# Surrogate-model predictions for possibly hypothetical materials (not calculations)

- orthorhombic Sc2Co3Al [Cmmm, no. 65]: ML-DFT (r2SCAN) colour CIELAB (L*) 75.4